* IrCN (P6mm): ML-r2SCAN+rVV10 predicted least direct gap with spin-orbit coupling 1.2 eV
* Fr2GaF5 (P4/mmm): ML-GW (G0W0@r2SCAN) predicted least direct gap with spin-orbit coupling 8.8 eV